Learned estimates of DFT results for possibly hypothetical materials:

According to ML-r2SCAN+rVV10, Nb3SCl7 (P3m1) has a formation energy per atom of -1.61 eV/atom.

At the ML-r²SCAN level, orthorhombic Pd2YP (Cmce, #64) shows a formation energy per atom of -1.08 eV/atom.

According to ML-r²SCAN, AcHf5Th2N5 (Immm) has a formation energy per atom of -1.35 eV/atom.

At the ML-r²SCAN level, Ti2FeO2ScAl2 (Immm) shows a formation energy per atom of -1.59 eV/atom.

At the ML-r2SCAN+rVV10 level, monoclinic SnBiSe3 (P21/m, #11) shows a formation energy per atom of -0.36 eV/atom.

According to ML-r²SCAN, Ga3IrZn8 (R3m) has a formation energy per atom of -0.06 eV/atom.

At the ML-r2SCAN+rVV10 level, monoclinic SnPdS4 (P2/m, #10) shows a formation energy per atom of -0.37 eV/atom.

According to ML-r2SCAN+rVV10, C8H22MnGa2 (P-1) has a formation energy per atom of -0.12 eV/atom.